# Learned estimates of DFT results for materials that may not exist (not first-principles results)

Within ML-r2SCAN+rVV10, Cs3TlSb2 (Ibam) is found to have a shear modulus μ of 5 GPa.

Within ML-r2SCAN, Sr3Mg2CdZn3Sb6 (C2/c, #15) is found to have a shear modulus μ of 23 GPa.

Within ML-r2SCAN, CeZr6BeCu9Ge10 (P3m1, #156) is found to have a shear modulus μ of 74 GPa.

Within ML-r2SCAN, HfNiP2 (Pnma, #62) is found to have a shear modulus μ of 90 GPa.